LiTeBr (001) surface in P2$_{1}$/m, no. 11 | ML-r²SCAN+rVV10 | ionization energy: 5.57 eV
amorphous Al61Bi23B10Y6 oxide | ML-r²SCAN+rVV10 (remark: a learned potential made the glass) | formation energy: -2.75 eV/atom